Estimates for ideal, clean interfaces

| compound | theory | remark | separation work [J m⁻²] |
|---|---|---|---|
| R-3m Sr3P2O8(0001) on R-3m KPrTe2(0001) | estimated r²SCAN+rVV10 | - | 0.53 |
| CuGaSe2 (110) with a NbGa3 (001) overlayer | estimated r²SCAN+rVV10 | this method failed a lab check: work of separation | 1.39 |
| TaB (001) with a Nb4AlC3 (0001) overlayer | estimated r²SCAN+rVV10 | - | 4.65 |
| Nb3Al2C (100) with an Al (110) overlayer | estimated r²SCAN+rVV10 | - | 3.37 |